Properties predicted by machine learning for known or invented materials (not first-principles results)

With ML-r2SCAN meta-GGA, we obtain for Tl in the Rh matrix (T = 600 K) a free energy of segregation to grain boundaries of -0.8 eV. Calculations on Nb in the Ru matrix (T = 800 K) with ML-r2SCAN meta-GGA yield a free energy of segregation to grain boundaries of -0.3 eV. Calculations on Tc in Al at 550 K with ML-r2SCAN meta-GGA yield a free energy of segregation to grain boundaries of -0.3 eV. Calculations on Mg in the Ag matrix (T = 550 K) with ML-r2SCAN meta-GGA yield a free energy of segregation to grain boundaries of -0.1 eV. With ML-r2SCAN meta-GGA, we obtain for Nb in Pt at 600 K a free energy of segregation to grain boundaries of -0.1 eV. Calculations on Nb in the Pt matrix (T = 900 K) with ML-r2SCAN meta-GGA yield a free energy of segregation to grain boundaries of 0.0 eV. Calculations on Fe in Al at 450 K with ML-r2SCAN meta-GGA yield a free energy of segregation to grain boundaries of -0.4 eV. With ML-r2SCAN meta-GGA, we obtain for Pb in the Ti matrix (T = 550 K) a free energy of segregation to grain boundaries of -0.4 eV. With ML-r2SCAN meta-GGA, we obtain for I in Mo at 700 K a free energy of segregation to grain boundaries of -1.7 eV. With ML-r2SCAN meta-GGA, we obtain for Au in the Pt matrix (T = 800 K) a free energy of segregation to grain boundaries of -0.1 eV. With ML-r2SCAN meta-GGA, we obtain for Sb in the Cu matrix (T = 400 K) a free energy of segregation to grain boundaries of -0.8 eV. Calculations on In in Ni at 900 K with ML-r2SCAN meta-GGA yield a free energy of segregation to grain boundaries of -0.7 eV. Calculations on N in the Ir matrix (T = 500 K) with ML-r2SCAN meta-GGA yield a free energy of segregation to grain boundaries of -1.2 eV. With ML-r2SCAN meta-GGA, we obtain for Hg in the Al matrix (T = 550 K) a free energy of segregation to grain boundaries of -0.4 eV. With ML-r2SCAN meta-GGA, we obtain for tin in hexagonal close-packed cobalt at 750 K a free energy of segregation to grain boundaries of -0.6 eV. Calculations on Re in Al at 400 K with ML-r2SCAN meta-GGA yield a free energy of segregation to grain boundaries of -0.3 eV. With ML-r2SCAN meta-GGA, we obtain for Fe in the W matrix (T = 650 K) a free energy of segregation to grain boundaries of -0.9 eV. Calculations on Sb in the Ag matrix (T = 400 K) with ML-r2SCAN meta-GGA yield a free energy of segregation to grain boundaries of -0.2 eV. With ML-r2SCAN meta-GGA, we obtain for H in the Al matrix (T = 850 K) a free energy of segregation to grain boundaries of -0.2 eV. Calculations on Au in the Cu matrix (T = 650 K) with ML-r2SCAN meta-GGA yield a free energy of segregation to grain boundaries of -0.3 eV. With ML-r2SCAN meta-GGA, we obtain for Cr in the Cu matrix (T = 800 K) a free energy of segregation to grain boundaries of -0.3 eV. Calculations on Sb in the Ir matrix (T = 850 K) with ML-r2SCAN meta-GGA yield a free energy of segregation to grain boundaries of -1.0 eV. Calculations on I in Cu at 450 K with ML-r2SCAN meta-GGA yield a free energy of segregation to grain boundaries of -1.3 eV. With ML-r2SCAN meta-GGA, we obtain for manganese in hexagonal close-packed cobalt at 650 K a free energy of segregation to grain boundaries of -0.2 eV. With ML-r2SCAN meta-GGA, we obtain for Sr in the Ni matrix (T = 600 K) a free energy of segregation to grain boundaries of -2.2 eV. With ML-r2SCAN meta-GGA, we obtain for Ca in the Rh matrix (T = 550 K) a free energy of segregation to grain boundaries of -1.2 eV. Calculations on P in the Al matrix (T = 700 K) with ML-r2SCAN meta-GGA yield a free energy of segregation to grain boundaries of -0.6 eV. Calculations on Be in Ni at 650 K with ML-r2SCAN meta-GGA yield a free energy of segregation to grain boundaries of -0.4 eV. With ML-r2SCAN meta-GGA, we obtain for Ba in Ag at 400 K a free energy of segregation to grain boundaries of -1.5 eV. With ML-r2SCAN meta-GGA, we obtain for Tl in Ni at 700 K a free energy of segregation to grain boundaries of -1.0 eV. With ML-r2SCAN meta-GGA, we obtain for Se in the Au matrix (T = 600 K) a free energy of segregation to grain boundaries of -0.5 eV. With ML-r2SCAN meta-GGA, we obtain for As in the Ir matrix (T = 500 K) a free energy of segregation to grain boundaries of -1.1 eV.